Estimated by a model fitted to DFT

- Si-I, substitutional aluminum next to a monovacancy (Al_Si–V_Si): estimated hybrid DFT (HSE06) (remark: shallow levels aren't counted) transition level above valence band (+1/0) 0.21 eV
- 3C-SiC, nitrogen substituting for silicon next to a hydrogen interstitial defect (N_Si–H_i): estimated hybrid DFT (HSE06) (remark: shallow levels aren't counted) transition level above valence band (+2/+1) 1.08 eV
- monoclinic ordered Hf0.5Zr0.5O2 in Pc, no. 7, tantalum substituting for hafnium next to a zirconium interstitial (Ta_Hf–Zr_i), ordered alloy structure: surrogate hybrid DFT (HSE06) (remark: shallow levels aren't counted) transition level above valence band (-3/-4) 5.24 eV
- α-BeO, niobium substituting for beryllium next to titanium substituting for beryllium (Nb_Be–Ti_Be): surrogate hybrid DFT (HSE06) (remark: shallow levels aren't counted) transition level above valence band (+4/+3) 2.35 eV
- orthorhombic HfO2 in Pca21, no. 29, calcium substituting for hafnium next to fluorine substituting for oxygen (Ca_Hf–F_O): ML-predicted hybrid DFT (HSE06) (remark: shallow levels aren't counted) transition level above valence band (-1/-3) 5.78 eV
- α-quartz SiO2 in P3221, no. 154, yttrium substituting for silicon next to a silicon monovacancy (Y_Si–V_Si): surrogate hybrid DFT (HSE06) (remark: shallow levels aren't counted) transition level above valence band (-1/-2) 4.47 eV
- monoclinic ZrO2 in P21/c, no. 14, tantalum substituting for zirconium next to zinc substituting for zirconium (Ta_Zr–Zn_Zr): estimated hybrid DFT (HSE06) (remark: shallow levels aren't counted) transition level above valence band (+1/0) 1 eV
- hexagonal GaN, tin substituting for gallium next to a manganese interstitial defect (Sn_Ga–Mn_i): ML-hybrid DFT (HSE06) (remark: shallow levels aren't counted) transition level above valence band (+3/+2) 1 eV